Learned estimates of DFT results for real and hypothetical materials

ML-DFT-HSE06 run on Sr2Lu2Cu2Se3S3 [Cmcm], As on S's site (remark: further charges may be stable) finished: transition level below conduction band (0/-1) = 1.53 eV
ML-DFT-r2SCAN run on ordered YPt2Ga0.5Al1.5 [P-4m2] finished: width of hyperbolic range = 0.000 eV